# Neural-network predictions for known or invented materials (not simulated directly)

Crystal & Space group & Theory & Spin-splitting parameter α of the valence band [eV Å] \\
\hline
Ba3Sc3Cu3Ge2S11 & P-1 & ML-r2SCAN+SOC & 0.000 \\
Ba6SrPo3Ru2O18 & I4/mmm & ML-r2SCAN+SOC & 0.000 \\
Bi1 P2 S7 U1 & P-1, No. 2 & ML-r2SCAN+SOC & 0.000 \\
C₉H₁₁ClFNPd & P-1, No. 2 & ML-r2SCAN+SOC & 0.000 \\
F1 O2 S1 Tl1 & P2₁/m, No. 11 & ML-r2SCAN+SOC & 0.000 \\
Zr2O4(CO2) & R-3m & ML-r2SCAN+SOC & 0.000 \\
SrYAuS3 & P21/m & ML-r2SCAN+SOC & 0.000 \\
Ga1 O3 Sc1 & Cmcm, No. 63 & ML-r2SCAN+SOC & 0.000 \\
As4 Ga2 Sr3 & Pnnm, No. 58 & ML-r2SCAN+SOC & 0.000 \\
Ir1 O8 Se2 & P-3m1, No. 164 & ML-r2SCAN+SOC & 0.000 \\
Ba3 F9 La1 & Pnma, No. 62 & ML-r2SCAN+SOC & 0.000 \\
Ba1 Te3 Y1 & C2/m, No. 12 & ML-r2SCAN+SOC & 0.000 \\